According to an ML model of a dielectric-dependent hybrid + spin-orbit coupling, the junction between BaTiO$_3$ and LaScO$_3$ on a (001) K$_{0.5}$Na$_{0.5}$TaO$_3$ substrate (remark: this method failed a lab check) has a band offset VBM(first layer) − VBM(second layer) of 0.2 eV. At the ML model of a dielectric-dependent hybrid + spin-orbit coupling level, Ba0.5Pb0.5Hf0.25Sn0.75O3/KTa0.25Nb0.75O3 on SrZr0.75Sn0.25O3(001) (remark: this method failed a lab check) shows a band offset VBM(first layer) − VBM(second layer) of -0.1 eV. According to an ML model of a dielectric-dependent hybrid + spin-orbit coupling, the junction between SrTi$_{0.75}$Sn$_{0.25}$O$_3$ and LaSc$_{0.5}$Al$_{0.5}$O$_3$ on a (001) SrGeO$_3$ substrate (remark: this method failed a lab check) has a band offset VBM(first layer) − VBM(second layer) of 0.0 eV. At the ML model of a dielectric-dependent hybrid + spin-orbit coupling level, KTaO3/BaZr0.75Sn0.25O3 on SrHf0.5Ge0.5O3(001) (remark: this method failed a lab check) shows a band offset VBM(first layer) − VBM(second layer) of 0.2 eV.